None of the values below was calculated or measured; each is a machine-learned estimate of what the named method would yield. Some random noise has been added.

According to ML-estimated HSE06, the pair binding energy (neutral charge states, negative if unbound) for the first-neighbour pair formed by the Sc interstitial and the Te_O substitutional defect in rutile SnO2 equals 0.6 eV.
In this work, the bulk-to-interface transfer energy (dopant energy at the best interface site minus that in the semiconductor) for O at an interstitial site placed at the TaIr3-on-Si(001) interface (remark: an idealized interface) at the ML-estimated r2SCAN level is about -0.2 eV.
[ML-estimated HSE06] The complex binding energy (sum of the two neutral formation energies minus that of the neutral pair) for the first-neighbour pair formed by substitutional Zn on the Si site and Pt substituting for Si in zircon, ZrSiO4 is 1.58 eV.
Evaluating the pair binding energy (neutral charge states, negative if unbound) for N substituting for O in the first coordination shell of Mo occupying one Sn site in litharge-type SnO with ML-estimated HSE06 gives about 1.3 eV.
